Estimates for ideal, clean interfaces

| formula | functional | remark | work of separation per unit area [J/m^2] |
|---|---|---|---|
| P4/nmm PaAs2(001) on Fm-3m TiC(100) | surrogate r²SCAN+rVV10 | - | 1.45 |
| hexagonal CrSb(10-10) grown on tetragonal Nb5Se4(110) | surrogate r²SCAN+rVV10 | - | 0.88 |
| orthorhombic ZrGe2(021) grown on orthorhombic Hf3AlN(001) | surrogate r²SCAN+rVV10 | - | 2.67 |
| cubic Al(111) grown on cubic PbS(110) | surrogate r²SCAN+rVV10 | this method failed a lab check: work of separation | 0.88 |